Surrogate-model predictions

We ran ML-r2SCAN+rVV10 on Re(0001) on LaPO4(010) (monazite structure) (remark: this method failed a lab check: a work of adhesion's change between two substrates) and found that its ideal work of separation (W_sep) is 0.64 J/m².

When I4/m Ti4O5(001) grown on P42/m PdS(100) is calculated with ML-r2SCAN+rVV10 (remark: this method failed a lab check: work of separation), the separation work is 2.12 J/m².

When Fm-3m Ag(100) on F-43m ScPdSb(110) is calculated with ML-r2SCAN+rVV10 (remark: this method failed a lab check: work of separation), the separation work is 1.84 J/m².

When P6/mmm HfB2(10-11) grown on Im-3m Na(100) is calculated with ML-r2SCAN+rVV10, the separation work is 1.29 J/m².

We ran ML-r2SCAN+rVV10 on Pnma YAlO3(100) grown on F-43m BP(110) and found that its separation work is 1.53 J/m².

When Pm-3n Nb3Te(110) grown on Fd-3m Ca2Nb2O7(110) is calculated with ML-r2SCAN+rVV10 (remark: this method failed a lab check: work of separation), the separation work is 2.23 J/m².

We ran ML-r2SCAN+rVV10 on P6/mmm NbB2(10-11) grown on C2/m BaBiO3(111) (remark: this method failed a lab check: work of separation) and found that its separation work is 2.65 J/m².

When Pm-3m TaIr3(110) on R-3m Bi2Te3(0001) is calculated with ML-r2SCAN+rVV10 (remark: this method failed a lab check: work of separation), the separation work is 2.24 J/m².

We ran ML-r2SCAN+rVV10 on Immm LiC(101) on P4/nmm SrTiN2(001) and found that its separation work is 1.02 J/m².

We ran ML-r2SCAN+rVV10 on I41/amd Sn(110) grown on Pnma Ca2Sn(001) (remark: this method failed a lab check: work of separation) and found that its separation work is 1.38 J/m².

When a Co(0001)/Ti-ended Ti5Si3(10−11) stack is calculated with ML-r2SCAN+rVV10 (remark: this method has passed no lab check, and failed one on pairs that react), the ideal work of separation (W_sep) is 4.05 J/m².

When Fm-3m Cu(111) grown on P4/nmm TmOI(001) is calculated with ML-r2SCAN+rVV10 (remark: this method failed a lab check: work of separation), the separation work is 0.53 J/m².